# Surrogate-model predictions for materials that may not exist (not first-principles results)

| compound | symmetry | theory | energy of formation [eV/atom] |
|---|---|---|---|
| Zr2TiPtN (zirconium titanium platinum nitride) | P4/mmm, no. 123 | ML-r²SCAN | -1.30 |
| In2 Se1 Si1 | I-42d, no. 122 | ML-r²SCAN | -0.27 |
| BaSO4 (barium sulphate) | Cmcm, no. 63 | ML-r2SCAN+rVV10 | -2.47 |
| Ga2 Nb1 O12 Re1 V2 | P-31c, no. 163 | ML-r2SCAN+U | -2.29 |
| RbPdPaS3 (rubidium palladium protactinium sulfide) | Cmcm, no. 63 | ML-r2SCAN+rVV10 | -1.56 |
| intermetallic Fe2Ni5Ru5 | C2/m, no. 12 | ML-r²SCAN | 0.08 |
| As1 La8 S2 Sb3 Te2 | P-31m, no. 162 | ML-r2SCAN+rVV10 | -1.87 |
| Li4MnTaO6 (lithium manganese tantalum oxide) | C2, no. 5 | ML-r2SCAN+U | -2.57 |